Machine-learning estimates for materials that may not exist:

According to ML-r2SCAN, a-Co91W9 (at.%) (remark: a learned potential made the glass) has a density of 10.27 g/cm³.
At the ML-r²SCAN+rVV10 level, non-crystalline Si0.83Al0.17O1.44N0.32 (remark: a learned potential made the glass) shows a density of 2.49 g/cm³.
At the ML-r²SCAN+rVV10 level, non-crystalline Ag17Ge32S51 (at.%) (remark: a learned potential made the glass) shows a density of 4.27 g/cm³.
According to ML-r²SCAN+rVV10, amorphous La71Si17Hf12 oxynitride with 31% N (remark: a learned potential made the glass) has a density of 6.25 g/cm³.
At the ML-r²SCAN+rVV10 level, non-crystalline TiO2–SiO2–HfO2 (61 mol% TiO2, 27 mol% SiO2, 12 mol% HfO2) (remark: a learned potential made the glass) shows a density of 4.07 g/cm³.
According to ML-r2SCAN, a-Fe39Co30Zr14B17 (at.%) (remark: a learned potential made the glass) has a density of 7.55 g/cm³.
According to ML-r²SCAN+rVV10, non-crystalline Al0.57W0.18Ca0.14Ti0.11O0.7N0.7 (remark: a learned potential made the glass) has a density of 4.37 g/cm³.
At the ML-r²SCAN+rVV10 level, non-crystalline TeO2–SiO2–GeO2 (42 mol% TeO2, 39 mol% SiO2, 19 mol% GeO2) (remark: a learned potential made the glass) shows a density of 4.12 g/cm³.
At the ML-r²SCAN+rVV10 level, non-crystalline Al14Ga4Te82 (at.%) (remark: a learned potential made the glass) shows a density of 5.32 g/cm³.
At the ML-r²SCAN+rVV10 level, non-crystalline B0.39Pb0.36Y0.25O0.73N0.39 (remark: a learned potential made the glass) shows a density of 5.87 g/cm³.
According to ML-r²SCAN+rVV10, non-crystalline BaO–Al2O3–ZrO2 (85.1 mol% BaO, 10.5 mol% Al2O3, 4.4 mol% ZrO2) (remark: a learned potential made the glass) has a density of 5.23 g/cm³.
According to ML-r²SCAN+rVV10, amorphous P72Mg20Ta4Al4 oxide (remark: a learned potential made the glass) has a density of 2.75 g/cm³.
According to ML-r2SCAN, a-Co50Fe36Cr7Ti7 (at.%) (remark: a learned potential made the glass) has a density of 7.92 g/cm³.
At the ML-r²SCAN+rVV10 level, amorphous Al87Mg7Na6 oxide (remark: a learned potential made the glass) shows a density of 3.05 g/cm³.
At the ML-r²SCAN+rVV10 level, amorphous Bi54Ba46 oxide (remark: a learned potential made the glass) shows a density of 6.78 g/cm³.
According to ML-r²SCAN+rVV10, non-crystalline Pb0.51Hf0.49O0.6N0.6 (remark: a learned potential made the glass) has a density of 8.88 g/cm³.
At the ML-r2SCAN level, amorphous W52Al20Hf11Si17 (remark: a learned potential made the glass) shows a density of 13.01 g/cm³.
At the ML-r²SCAN+rVV10 level, non-crystalline ZrO2–TiO2–Na2O (50.9 mol% ZrO2, 33.5 mol% TiO2, 15.6 mol% Na2O) (remark: a learned potential made the glass) shows a density of 4.36 g/cm³.
According to ML-r²SCAN+rVV10, amorphous Ge26Si21Se53 (remark: a learned potential made the glass) has a density of 3.98 g/cm³.
According to ML-r2SCAN, a-Fe87B9P4 (at.%) (remark: a learned potential made the glass) has a density of 7.40 g/cm³.
According to ML-r²SCAN+rVV10, non-crystalline In2O3–SnO2–GeO2 (58.7 mol% In2O3, 27 mol% SnO2, 14.3 mol% GeO2) (remark: a learned potential made the glass) has a density of 6.64 g/cm³.
At the ML-r²SCAN+rVV10 level, non-crystalline Hf0.39Zr0.33Ti0.28O0.8N0.8 (remark: a learned potential made the glass) shows a density of 7.07 g/cm³.
According to ML-r2SCAN, a-Ti70La11B19 (at.%) (remark: a learned potential made the glass) has a density of 4.88 g/cm³.
At the ML-r2SCAN level, a-Hf29Co26Ta24Zr21 (at.%) (remark: a learned potential made the glass) shows a density of 11.96 g/cm³.
At the ML-r²SCAN+rVV10 level, amorphous Si50Al31B19 oxynitride with 28% N (remark: a learned potential made the glass) shows a density of 2.60 g/cm³.
At the ML-r2SCAN level, amorphous Zr47N18Pd26Ti9 (remark: a learned potential made the glass) shows a density of 7.57 g/cm³.
According to ML-r²SCAN+rVV10, non-crystalline Zr0.55Sn0.45O0.78N0.81 (remark: a learned potential made the glass) has a density of 6.02 g/cm³.
According to ML-r²SCAN+rVV10, non-crystalline In13Sb4Te83 (at.%) (remark: a learned potential made the glass) has a density of 5.81 g/cm³.
At the ML-r²SCAN+rVV10 level, amorphous Hf72P28 oxynitride with 43% N (remark: a learned potential made the glass) shows a density of 8.00 g/cm³.
According to ML-r2SCAN, a-Fe75Co6Ni4P15 (at.%) (remark: a learned potential made the glass) has a density of 7.38 g/cm³.
According to ML-r2SCAN, a-Co78Zr9Nb4B9 (at.%) (remark: a learned potential made the glass) has a density of 8.39 g/cm³.
According to ML-r²SCAN+rVV10, non-crystalline Si0.76Ti0.24O0.46N1.03 (remark: a learned potential made the glass) has a density of 3.16 g/cm³.